Estimated by a model fitted to DFT

P4/mbm Ta3B2(100) on P42/mnm SnO2(110) by ML-r2SCAN+rVV10 (remark: this method failed a lab check: work of separation) => ideal work of separation 3.27 J m-2
cubic YSe(100) deposited on tetragonal CuInS2(110) by ML-r2SCAN+rVV10 (remark: this method failed a lab check: work of separation) => ideal work of separation 1.24 J m-2
cubic ZnTe(100) deposited on trigonal CaCd2As2(10-11) by ML-r2SCAN+rVV10 => ideal work of separation 0.52 J m-2
Fd-3m MgIn2S4(100) on I41/a CaWO4(001) by ML-r2SCAN+rVV10 => ideal work of separation 0.63 J m-2
Fd-3m LaRh2(100) on P63/mmc Ru(10-10) by ML-r2SCAN+rVV10 => ideal work of separation 3.97 J m-2
cubic RuAl(110) deposited on rhombohedral AlF3(01-12) by ML-r2SCAN+rVV10 (remark: this method failed a lab check: work of separation) => ideal work of separation 0.44 J m-2
R-3m Pt3Te4(0001) on R-3 MgPdF6(01-12) by ML-r2SCAN+rVV10 (remark: this method failed a lab check: work of separation) => ideal work of separation 0.6 J m-2
La(111) on TaB(101) (CrB structure) by ML-r2SCAN+rVV10 (remark: this method has passed no lab check, and failed one on pairs that react) => ideal work of separation 2.99 J m-2
cubic Sc4C3(110) deposited on cubic PbSe(100) by ML-r2SCAN+rVV10 => ideal work of separation 1.9 J m-2
tetragonal YSi2(103) deposited on hexagonal Zr(10-10) by ML-r2SCAN+rVV10 => ideal work of separation 2.99 J m-2
cubic LaPt2(111) deposited on cubic Ag(100) by ML-r2SCAN+rVV10 => ideal work of separation 2.21 J m-2
Rh(001) on top of zinc blende-type BN(110) by ML-r2SCAN+rVV10 (remark: this method failed its lab check) => ideal work of separation 2.5 J m-2
cubic OsSi(110) deposited on tetragonal Bi2MgO6(110) by ML-r2SCAN+rVV10 => ideal work of separation 5.08 J m-2
trigonal Ta2C(10-10) deposited on tetragonal TaTe4(100) by ML-r2SCAN+rVV10 => ideal work of separation 2.55 J m-2
P21 Te2O5(001) on P-3m1 SnS2(0001) by ML-r2SCAN+rVV10 => ideal work of separation 0.18 J m-2
Fm-3m Au(100) on Cmc21 K2S3(010) by ML-r2SCAN+rVV10 (remark: this method failed a lab check: work of separation) => ideal work of separation 0.76 J m-2